1. Tl2Zn9CuO9 [P-62m]: ML-r2SCAN+U+rVV10 predicted band gap 0.36 eV